Machine-learning estimates, not calculations

compound; space group; case; method; remark; (+/2+) CTL below the CBM [eV]
monoclinic hafnia; P2₁/c, monoclinic; Coᵢ-W_Hf pair; ML-hybrid DFT (HSE06); shallow levels aren't counted; 2.48